Surrogate-model predictions

1. RbHoSe<sub>2</sub> (11-20) (R-3m) on top of SrSi<sub>6</sub>N<sub>8</sub> (010) (Imm2): ML-r²SCAN+rVV10 W<sub>sep</sub> 0.98 J/m^2
2. niobium arsenide (103) (I4<sub>1</sub>md) on top of silicon ditelluride (10-10) (P-3m1): ML-r²SCAN+rVV10 W<sub>sep</sub> 0.92 J/m^2
3. FeNi<sub>3</sub> (110) (Pm-3m) on top of RbYS<sub>2</sub> (10-14) (R-3m): ML-r²SCAN+rVV10 (remark: this method failed a lab check: work of separation) W<sub>sep</sub> 1.11 J/m^2
4. scandium (0001) deposited on silicon nitride (10−10) (β-silicon nitride type): ML-r²SCAN+rVV10 (remark: this method failed its lab check) W<sub>sep</sub> 3.1 J/m^2
5. platinum (110) (Fm-3m) on top of silver molybdate (110) (Fd-3m): ML-r²SCAN+rVV10 (remark: this method failed a lab check: work of separation) W<sub>sep</sub> 1.86 J/m^2
6. titanium (0001) (P6<sub>3</sub>/mmc) on top of KErS<sub>2</sub> (0001) (R-3m): ML-r²SCAN+rVV10 (remark: this method failed a lab check: work of separation) W<sub>sep</sub> 0.4 J/m^2
7. scandium monosilicide (001) (Cmcm) on top of iron platinum (100) (P4/mmm): ML-r²SCAN+rVV10 W<sub>sep</sub> 3.96 J/m^2
8. V<sub>3</sub>Sn (110) (Pm-3n) on top of aluminum (111) (Fm-3m): ML-r²SCAN+rVV10 W<sub>sep</sub> 4.6 J/m^2
9. Ti<sub>2</sub>AlC (0001) (P6<sub>3</sub>/mmc) on top of vanadium monoboride (001) (Cmcm): ML-r²SCAN+rVV10 W<sub>sep</sub> 4.92 J/m^2
10. indium monotelluride (110) (Fm-3m) on top of titanium dioxide (100) (P4<sub>2</sub>/mnm): ML-r²SCAN+rVV10 (remark: this method failed a lab check: work of separation) W<sub>sep</sub> 0.51 J/m^2
11. sodium bromide (100) (Fm-3m) on top of tetracalcium trialuminate (100) (I-43m): ML-r²SCAN+rVV10 W<sub>sep</sub> 0.4 J/m^2
12. Cmcm YGe3(001) on R-3m SmSI(0001): ML-r²SCAN+rVV10 (remark: this method failed a lab check: work of separation) W<sub>sep</sub> 0.31 J/m^2